Surrogate-model predictions

## silicon, substitutional palladium neighboring interstitial sodium (Pd_Si–Na_i)
ML-estimated HSE06 results
remark: shallow levels aren't counted
(+1/0) CTL above the VBM: 0.52 eV

## carbon (Fd-3m), substitutional germanium neighboring interstitial iron (Ge_C–Fe_i)
ML-HSE06 results
remark: shallow levels aren't counted
(+2/+1) CTL above the VBM: 0.85 eV

## anatase (titania), indium-on-titanium substitution neighboring the titanium vacancy (In_Ti–V_Ti)
surrogate HSE06 results
pairing energy for (In_Ti–V_Ti)^+1 formed from In_Ti^+1 + V_Ti^0 (positive = bound): 0.83 eV

## IGZO (P2/m), calcium-on-indium substitution neighboring a tin-on-indium substitution (Ca_In–Sn_In), long-range-ordered alloy
estimated HSE06 results
pairing energy for neutral defects (positive = bound): 2.95 eV

## BN (F-43m), Sc on B's site next to Ti on B's site
surrogate HSE06 results
pairing energy for neutral defects (positive = bound): 0.36 eV

## zinc(II) oxide, gallium-on-zinc substitution neighboring a titanium-on-zinc substitution (Ga_Zn–Ti_Zn)
ML-HSE06 results
pairing energy for (Ga_Zn–Ti_Zn)^+2 formed from Ga_Zn^+1 + Ti_Zn^+1 (positive = bound): -0.51 eV

## germanium, interstitial carbon neighboring interstitial copper (C_i–Cu_i)
ML-predicted HSE06 results
remark: shallow levels aren't counted
(0/−1) CTL above the VBM: 0.72 eV

## 3C-silicon carbide (F-43m), boron-on-silicon substitution neighboring an antimony-on-carbon substitution (B_Si–Sb_C)
surrogate HSE06 results
pairing energy for Fermi level at the conduction band minimum (positive = bound): 1.95 eV

## gallium(III) nitride, interstitial beryllium neighboring interstitial sodium (Be_i–Na_i)
ML-predicted HSE06 results
pairing energy for (Be_i–Na_i)^+1 formed from Be_i^+2 + Na_i^+1 + 2 e⁻ (positive = bound): -0.13 eV

## β-gallium(III) oxide (C2/m), indium-on-gallium substitution neighboring a sodium-on-gallium substitution (In_Ga–Na_Ga)
estimated HSE06 results
pairing energy for (In_Ga–Na_Ga)^+1 formed from In_Ga^0 + Na_Ga^+1 (positive = bound): 0.05 eV

## monoclinic HfO2 (P21/c), W on Hf's site next to interstitial C
ML-predicted HSE06 results
pairing energy for (W_Hf–C_i)^-3 formed from W_Hf^-1 + C_i^-2 (positive = bound): 0.69 eV

## rutile stannic oxide, chlorine-on-oxygen substitution neighboring a nitrogen-on-oxygen substitution (Cl_O–N_O)
estimated HSE06 results
pairing energy for (Cl_O–N_O)^0 formed from Cl_O^+1 + N_O^-1 (positive = bound): 0.79 eV

## aluminum nitride, calcium-on-aluminum substitution neighboring interstitial chromium (Ca_Al–Cr_i)
surrogate HSE06 results
pairing energy for neutral defects (positive = bound): 3.84 eV

## β-silicon nitride (P63/m), hafnium-on-silicon substitution neighboring a lithium-on-silicon substitution (Hf_Si–Li_Si)
ML-HSE06 results
pairing energy for (Hf_Si–Li_Si)^-2 formed from Hf_Si^0 + Li_Si^-2 (positive = bound): 0.5 eV

## corundum (aluminum oxide), cadmium-on-aluminum substitution neighboring a gallium-on-aluminum substitution (Cd_Al–Ga_Al)
ML-estimated HSE06 results
pairing energy for (Cd_Al–Ga_Al)^-1 formed from Cd_Al^-1 + Ga_Al^0 (positive = bound): 0.03 eV

## CdTe (F-43m), Au migration by the interstitial mechanism, zinc-blende, charge +1
ML-estimated r2SCAN results
migration barrier: 0.52 eV

## sinoite (disilicon dinitride oxide), oxygen vacancy neighboring interstitial iron (V_O–Fe_i)
ML-predicted HSE06 results
pairing energy for neutral defects (positive = bound): 1.36 eV

## rhombohedral LAO, bromine hopping between interstitial positions, q=+1
ML-predicted HSE06 results
migration barrier: 1.62 eV

## zinc-blende ZnS, bismuth hopping between interstitial positions, q=-1
ML-r2SCAN results
migration barrier: 0.88 eV

## ordered zinc-blende SiGe, nickel hopping between interstitial positions, q=+2
estimated r2SCAN results
migration barrier: 0.62 eV

## α-quartz GeO2 (P3121), Nb on Ge's site next to interstitial N
ML-HSE06 results
pairing energy for Fermi level at the conduction band minimum (positive = bound): 1.53 eV

## wurtzite BeO (P63mc), Cl on O's site next to interstitial H
estimated HSE06 results
pairing energy for (Cl_O–H_i)^0 formed from Cl_O^+1 + H_i^-1 (positive = bound): 1.49 eV

## cubic Y2O3 (Ia-3), I on O's site next to interstitial Na
ML-HSE06 results
remark: shallow levels aren't counted
(+3/+2) CTL above the VBM: 0.39 eV

## c-indium(III) oxide, germanium-on-indium substitution neighboring interstitial lithium (Ge_In–Li_i)
ML-estimated HSE06 results
pairing energy for (Ge_In–Li_i)^+2 formed from Ge_In^+1 + Li_i^+1 (positive = bound): -0.17 eV

## CuAu-I ordered InGaAs2 (P-4m2), aluminum-on-indium substitution neighboring a tungsten-on-indium substitution (Al_In–W_In), long-range-ordered alloy
ML-predicted HSE06 results
pairing energy for neutral defects (positive = bound): -0.03 eV

## zircon-type ZrSiO4, indium hopping between interstitial positions, q=+1
ML-predicted r2SCAN results
migration barrier: 0.17 eV

## MgO (Fm-3m), K on Mg's site next to Sc on Mg's site
estimated HSE06 results
pairing energy for Fermi level at the conduction band minimum (positive = bound): 0.18 eV

## m-zirconium dioxide, beryllium-on-zirconium substitution neighboring interstitial potassium (Be_Zr–K_i)
ML-predicted HSE06 results
pairing energy for (Be_Zr–K_i)^+2 formed from Be_Zr^+1 + K_i^+1 (positive = bound): 0.96 eV

## bcc tantalum metal, fluorine hopping between interstitial positions
surrogate r2SCAN results
migration barrier: 0.8 eV

## ZnTe (F-43m), P migration by the interstitial mechanism, zinc-blende, charge +1
surrogate HSE06 results
migration barrier: 0.62 eV

## orthorhombic nickel monosilicide, V_Si-mediated Ti_Si diffusion
ML-estimated r2SCAN results
migration barrier: 1.69 eV

## HfZrO4 (Pc), Cd on Hf's site next to interstitial Cr, an ordered alloy
ML-predicted HSE06 results
pairing energy for (Cd_Hf–Cr_i)^+4 formed from Cd_Hf^0 + Cr_i^+4 (positive = bound): 2.14 eV